Estimated by a model fitted to DFT

| formula | symmetry | system | theory | result |
|---|---|---|---|---|
| monoclinic HfO2 | - | F_i-K_i complex | surrogate HSE06 | binding energy (attraction positive) for F_i(-1) + K_i(+1) → F_i–K_i(0) 0.68 eV |
| 3C-SiC | F-43m | single Bi atom replacing Si paired with the Mo-on-C substitution at nearest-neighbour distance | ML-estimated HSE06 | pair binding energy (Bi_Si(+1) + Mo_C(+1) → Bi_Si–Mo_C(+2)) -0.27 eV |
| bulk 2H-MoS2 | - | extra H atom between lattice sites with Mn occupying one Mo site as its nearest neighbour | surrogate HSE06 | binding energy of the +1 complex 0.15 eV |
| CuAu-type InGaAs2 | - | F_As substitution paired with W replacing an In atom, an ordered alloy | ML-predicted HSE06 | Fermi-level-dependent binding energy at mid-gap 0.38 eV |